Machine-learning estimates, not calculations

Formula & Method & Remark & Work of interfacial separation [J/m2] \\
\hline
LaSe(100) [Fm$\bar{3}$m]/AlO$_2$H(100) [Pnma] & ML-predicted r2SCAN+rVV10 & this method failed a lab check: work of separation & 0.84 \\
SrHg(111) [Pm$\bar{3}$m]/HfMo$_2$(111) [Fd$\bar{3}$m] & ML-predicted r2SCAN+rVV10 & - & 3.04 \\
Hf$_2$Si(001) [I4/mcm]/Sc$_3$InN(110) [Pm$\bar{3}$m] & ML-predicted r2SCAN+rVV10 & - & 2.33 \\
LuPd(100) [Pm$\bar{3}$m]/Ag$_2$F(01$\bar{1}$1) [P$\bar{3}$m1] & ML-predicted r2SCAN+rVV10 & - & 3.69 \\
ScS(100) [Fm$\bar{3}$m]/GaTe(20$\bar{1}$) [C2/m] & ML-predicted r2SCAN+rVV10 & this method failed a lab check: work of separation & 0.4 \\
TiH$_2$(101) [I4/mmm]/Hf$_5$Ge$_3$(10$\bar{1}$0) [P6$_3$/mcm] & ML-predicted r2SCAN+rVV10 & - & 2.98 \\
ZrGe(001) [Pnma]/ZrTe(10$\bar{1}$1) [P$\bar{6}$m2] & ML-predicted r2SCAN+rVV10 & - & 2.24 \\
Pmc21 ScAlN2(110) [wurtzite (10-10)] on P4/nmm NdOCl(001) & ML-predicted r2SCAN+rVV10 & - & 0.52 \\